| Crystal | Space group | System | Functional | Remark | Result |
|---|---|---|---|---|---|
| titanium monosilicide (001) (FeB type)/copper(001) interface | - | - | ML-r2SCAN+rVV10 | this method failed a lab check | work of separation 3.08 J/m² |
| junction between In$_{0.125}$Al$_{0.875}$As and In$_{0.75}$Al$_{0.25}$P, strained to GaAs (001) | - | - | ML-HSE06 with spin–orbit coupling | this method failed a lab check | hole barrier from the first layer into the second 0.12 eV |
| IrSn/In$_2$AsP(001) metal-semiconductor junction | - | - | ML-r2SCAN with HSE06 band edges | this method failed a lab check | electron barrier 0.00 eV |
| Bi$_2$S$_2$Se | R$\bar{3}$m, no. 166 | - | ML-r2SCAN+rVV10 | - | mean lattice thermal conductivity with one isotope of each element at 300 K by the Boltzmann equation in r2SCAN 2.57 W/(m K) |
| largely disordered PbTa on amorphous Al2O3 | - | - | ML-DFT (r2SCAN) | a learned potential made the glass; this method failed a lab check | effective work function 4.16 eV |
| K$_3$Y$_3$TeS$_8$ | R$\bar{3}$m, no. 166 | point defect $\mathrm{Va_{S}}$ | ML-r2SCAN+rVV10 with HSE06 band edges | further charges may be stable | transition level above valence band (+1/0) 1.28 eV |
| intermetallic SrIr$_3$Sn$_2$ | P6/mmm, no. 191 | neutral point defect $\mathrm{Va_{Sn}}$, μ_Sn at the Sn-rich limit | ML-DFT (r2SCAN) | - | formation energy 2.51 eV |
| Hf$_3$Sc$_2$B$_5$SbAs$_2$ | I$\bar{4}$, no. 82 | - | ML-DFT (r2SCAN) | - | formation energy -0.94 eV per atom |
| a-Si$_2$Nb$_2$O$_9$/silicon interface | - | - | ML-r2SCAN with hybrid band edges | a learned potential made the glass; this method failed a lab check | electron barrier 0.64 eV |
| In$_3$BO$_6$ | P1, no. 1 | (010) face | ML-DFT (r2SCAN) | - | ionization potential 6.42 eV |
| Mn$_3$Ag on a-HfSiO$_4$ | - | - | ML-DFT (r2SCAN) | a learned potential made the glass; this method failed a lab check | effective work function 4.19 eV |
| a-Se$_{0.74}$Ga$_{0.26}$ | - | - | ML-r2SCAN+rVV10 | a learned potential made the glass | density 4.51 g/cm³ |
| HfAl4SiMo5Pt2 | P-3m1 | - | ML-DFT (r2SCAN) | - | shear modulus 105 GPa |
| amorphous In60Hf34Zn6 oxide | - | - | ML-DFT (r2SCAN) | a learned potential made the glass | static dielectric constant 17.4 |
| NH4V(HPO3)2 | Cmc21 | at 300 K | ML-r2SCAN+U | - | isotopically pure lattice thermal conductivity 2.81 W/(m K) |
| Y$_2$LaIr$_8$Au$_6$Si$_2$Bi | P4/mmm, no. 123 | - | ML-DFT (r2SCAN) | - | shear modulus 59 GPa |